ML-r²SCAN gives Pd2ZrGe in R-3m an interband ε_2 at 5 eV of 10.7. ML-r²SCAN gives cubic TaNbZn4 in F-43m, No. 216 an interband ε_2 at 5 eV of 10.1. ML-r²SCAN gives tetragonal SrAu2Si2 in I4/mmm, No. 139 an interband ε_2 at 5 eV of 6.09. ML-r²SCAN predicts that tetragonal La3CaRu2 in P4/mmm, No. 123 has an interband ε_2 at 5 eV of 6.11. ML-r²SCAN gives Fe3RhIn4 in P4/mmm an interband ε_2 at 5 eV of 10.2. ML-r²SCAN gives orthorhombic MoZrLa in Cmcm, No. 63 an interband ε_2 at 5 eV of 8.03. ML-r²SCAN gives orthorhombic Pu3ScGe2 in Immm, No. 71 an interband ε_2 at 5 eV of 8.9. ML-r²SCAN predicts that tetragonal Y8Tl2P2SeSN in I4/mmm, No. 139 has an interband ε_2 at 5 eV of 7.03. ML-r²SCAN predicts that monoclinic MgPd2Sb4 in C2/m, No. 12 has an interband ε_2 at 5 eV of 6.18. ML-r²SCAN gives Ti4Cu2IrRh in Cmme an interband ε_2 at 5 eV of 12.2. ML-r²SCAN predicts that orthorhombic Hf2AuB2 in Cmmm, No. 65 has an interband ε_2 at 5 eV of 8.9. ML-r²SCAN gives monoclinic Sr5Sn5Ga2 in C2/m, No. 12 an interband ε_2 at 5 eV of 5.27. ML-r²SCAN gives trigonal Mg3Pd2Ga7 in P3m1, No. 156 an interband ε_2 at 5 eV of 4.58. ML-r²SCAN gives tetragonal SrMo2Ir2 in P4/nmm, No. 129 an interband ε_2 at 5 eV of 10.5. ML-r²SCAN predicts that monoclinic Ta6FeCo in Cm, No. 8 has an interband ε_2 at 5 eV of 13.2. ML-r2SCAN+rVV10 gives Sr2CuAsP in Cmc21 an interband ε_2 at 5 eV of 6.91.